Estimates, from a fitted model

Columns: ML-estimated band gap [electron volts]; ML-estimated hardness [GPa]
Be0.92Co0.08O 5.00, 13
Si0.6Ge0.4Ru 0.23, 11
GeRhTe 0.80, 6.7
Ge0.9Sn0.1Bi3SbSe7 0.52, 1.0
Ag2TiSO6 2.94, 3.1
BeCdIn2S5 2.74, 3.0
Cs3Li2Ge3Cl11 3.75, 0.80
GaPbClO2 3.54, 2.5